Estimates from a network trained on simulations for possibly hypothetical materials (not calculations).

formula & symmetry & case & functional & energy cost of swapping two nearby atoms [eV] \\
\hline
Ba$_{2}$InSn$_{3}$ & Cm, monoclinic & paired In-on-Ba and Ba-on-In antisites, charge: 0 & ML-DFT (r2SCAN) & 1.43 \\
BaAlPTe & Cc & Al and Ba on each other's sites, charge: 0 & ML-DFT (r2SCAN) & 3.24 \\
YZn3 & P63/mmc & Zn and Y on each other's sites, charge: 0 & ML-DFT (r2SCAN) & 2.24 \\
VAg$_{2}$As$_{2}$ & C2/m, monoclinic & paired As-on-Ag and Ag-on-As antisites, charge: 0 & ML-r²SCAN+rVV10 & 1.46 \\